Approximate values: calculated results with some random noise added.

Here the binding energy of the complex (energy released on pairing) for neutral defects for an arsenic–boron divacancy in cubic boron arsenide (remark: v_As–v_B can rearrange into a lower defect; v_As(0) can rearrange into a lower defect) is given by approximate DFT-HSE06 as 2.5 eV.
Based on approximate DFT-HSE06, the binding energy of the complex (energy released on pairing) for neutral defects for a pair made of an In-for-Zn substitution and an In-for-Zn substitution in wurtzite zinc oxide is estimated at -0.55 eV.
For reference, the approximate DFT-HSE06 binding energy of the complex (energy released on pairing) for neutral defects for an aluminum–oxygen divacancy in alpha-alumina (R-3c, #167) (remark: v_Al can rearrange into a lower defect) is 7.55 eV.
If you need the binding energy of the complex (energy released on pairing) for neutral defects for a pair made of a Mg-for-Ti substitution and a Mg-for-Ti substitution in rutile titanium dioxide (P4_2/mnm, #136) (remark: sensitive to the host's soft mode; the host may rearrange around Mg_Ti–Mg_Ti(0)), approximate DFT-HSE06 gives 0.77 eV.
For Ga on Sn's site next to a vacancy of O in rutile SnO2 (P42/mnm), the binding energy of the complex (energy released on pairing) for neutral defects at the approximate DFT-HSE06 level of theory is 2.90 eV.
